## non-crystalline TaGeSiLaOx (Ta:Ge:Si:La = 61:23:9:7)
ML-DFT (r2SCAN) results
remark: a learned potential made the glass
static dielectric constant ε_0: 13.8

## SrSm2PtO5 (space group P4/mbm)
ML-DFT (r2SCAN) results
low-frequency dielectric constant: 25.0

## ordered ZnTe0.8Se0.2 (space group Imm2), Te-on-Zn antisite (Te_{Zn})
ML-hybrid DFT (HSE06) results
remark: further charges may be stable
(0/+) level relative to the valence band maximum: 0.43 eV

## La6Hf2ZrCo3O18 (space group P21/c)
ML-r²SCAN+U results
ΔH_f: -3.37 eV/atom